1. hexagonal CdS (10-10)/4H SiC (10-10) interface: ML-r2SCAN+rVV10 with HSE06 band edges valence band offset Ev(CdS) − Ev(SiC) -0.15 eV